Rough figures, taken from calculations and perturbed at random

## HfO2, diffusing H interstitials with charge -1, polar orthorhombic
approximate HSE06 results
rate-limiting migration barrier (along [1 0 0]): 1.02 eV

## theta-Al2O3, extra, interstitial H atom paired with a H atom at an interstitial site
approximate HSE06 results
position of the 0/-2 level above the VBM: 5.28 eV

## wurtzite GaN (space group P63mc), Al on Ga's site next to Li on Ga's site
approximate HSE06 results
transition level above valence band (0/-1): 0.27 eV

## 3C-SiC, vacant Si site beside a vacancy on the C site
approximate HSE06 results
energy of the +1/0 transition above the valence band top: 0.69 eV